These calculated values have been blurred a little, so none is exact

crystal & symmetry & system & theory & remark & result \\
\hline
α-Al2O3 & - & N_O substitutional defect and one Ca atom in place of a host Al atom on neighbouring sites & approximate HSE06 & - & binding energy (positive if they attract) (between neutral defects) 1.42 eV \\
zinc-blende CdTe & F-43m & missing cadmium atom beside a Cl_Te substitution & approximate HSE06 & - & binding energy (positive if they attract) (Fermi level at the valence band's top) 0.64 eV \\
4H-SiC & - & Cl on C's site next to interstitial F & approximate HSE06 & - & binding energy of the complex formed via Cl_C(0) + F_i(-1) → Cl_C–F_i(-1) 0.82 eV \\
InGaZnO4 & P2/m & Li_Zn-Mg_Zn pair, an ordered alloy & approximate HSE06 & - & binding energy of the +1 complex 0.32 eV \\
bixbyite In2O3 & - & complex of substitutional F on the O sublattice and a F_i interstitial & approximate HSE06 & F_i can rearrange into a lower defect & binding energy (Fermi level at mid-gap) 0.81 eV \\
monoclinic ZrO2 & - & La_Zr-V_O pair & approximate HSE06 & - & binding energy (positive if they attract) (La_Zr(-1) + v_O(+1) → La_Zr–v_O(0)) 0.48 eV \\
diamond-cubic Ge & Fd-3m & Al substituting for Ge immediately neighbouring the Si-on-Ge substitution & approximate HSE06 & - & neutral-state association energy -0.11 eV \\
silicon & - & Te on Si's site next to Zn on Si's site & approximate HSE06 & - & binding energy (positive if they attract) (between neutral defects) 3.42 eV \\